Estimates for ideal, clean interfaces

CsCl (110) with a HfIr3 (110) overlayer by ML-r2SCAN+rVV10 (remark: this method failed a lab check: work of separation) -> work of separation 1.22 J/m²
I4/m Ti4O5(100) on I4/mmm Ba2ZrO4(001) by ML-r2SCAN+rVV10 (remark: this method failed a lab check: work of separation) -> work of separation 1.57 J/m²
TiAl(101) on Sr-ended SrVO3(001) (cubic perovskite structure) by ML-r2SCAN+rVV10 (remark: this method has passed no lab check, and failed one on pairs that react) -> work of separation 1.02 J/m²
cubic TaN (100) with a V (111) overlayer by ML-r2SCAN+rVV10 -> work of separation 4.48 J/m²
LaGaO3 (001) with a TlInSe2 (110) overlayer by ML-r2SCAN+rVV10 -> work of separation 0.65 J/m²
I4122 CdAs2(100) on P6322 BaAl2O4(0001) by ML-r2SCAN+rVV10 -> work of separation 0.76 J/m²
trigonal La2O3 (0001) with an AuSn4 (001) overlayer by ML-r2SCAN+rVV10 (remark: this method failed a lab check: work of separation) -> work of separation 0.68 J/m²
TbAs (100) with a CuAl (001) overlayer by ML-r2SCAN+rVV10 -> work of separation 1.74 J/m²